Compound, Symmetry, Functional, Phonon-limited resistivity at 300 K [μΩ cm]
Sr9Zn13Ga8Ag6, I4/m, ML-r²SCAN, 59
Ho6Hf2Si15Ge5Pd12, P4/mmm, ML-r²SCAN, 40
MgAg2ZnIn, P3m1, ML-r²SCAN, 8
La2Ni2I, P6_3/mmc, ML-PBEsol + spin-orbit coupling, 107
ZnIn2Ga, R3m, ML-r²SCAN, 11
Nd2Zr3N3, P4/mmm, ML-PBEsol + spin-orbit coupling, 39
Ru3B4, Immm, ML-r²SCAN, 17
Rh2BZn, P6_3mc, ML-PBEsol, 10
Ti3ZnFeN, P4_132, ML-r²SCAN, 113
CeVSe3, Cmcm, ML-r²SCAN, 168
ThIr5, P-62m, ML-r²SCAN, 52
Y4Zn2B10C, R-3m, ML-r²SCAN, 24
Tm5Sb3, P63/mcm, ML-r²SCAN, 71
WCrIr2, I4/mmm, ML-PBEsol + spin-orbit coupling, 19
CrSi4P4, P1, ML-r²SCAN, 57
Cu4Ni7Sb4Pt, Immm, ML-PBEsol + spin-orbit coupling, 19
La2Ir5Ga2, R-3m, ML-r²SCAN, 93
NaBa2O, Cmme, ML-r²SCAN, 26
TaCoB, Pnma, ML-r²SCAN, 54
yttrium phosphide, Fm-3m, ML-r²SCAN, 28
LaIr3, Pm-3m, ML-PBEsol, 32
YMn2Al3Pd6, Cm, ML-r²SCAN, 31
La6Au2CN, P21/c, ML-PBEsol, 192
RuNi2Te3, P2_1/m, ML-r²SCAN, 77
Sc2Zr5ZnC2, P4/mbm, ML-r²SCAN, 103
Zr2TaSi2, I4_1/acd, ML-r²SCAN, 24
Eu2Ru3Ta5, Ibam, ML-r²SCAN, 110
Pd6Au5Bi, Immm, ML-PBEsol, 9
La4Ag3Ir3Au2, Pm-3m, ML-r²SCAN, 32
YTi4N6, C2/m, ML-r²SCAN, 85
TiMn2As4, C2/m, ML-PBEsol + spin-orbit coupling, 70
Pd4SiTe3, R-3m, ML-r²SCAN, 41